Approximate values from a learned model for possibly hypothetical materials:

Task: estimate the ML-r2SCAN+U result for Ce3FeGe2SbO9 (space group P2_1).
Answer: distance to the next conduction band of its spin 0.02 eV

Q: What does ML-r2SCAN+U give for BaLaFeMoO6 (space group I-4)?
A: The distance to the next conduction band of its spin is 0.19 eV.

Task: estimate the ML-r2SCAN+U result for La4Mo4O11 (space group Pbam).
Answer: distance to the next conduction band of its spin 0.01 eV

Q: What does ML-r2SCAN+U give for BiMnF6 (space group C2/m)?
A: The distance to the next conduction band of its spin is 2.21 eV.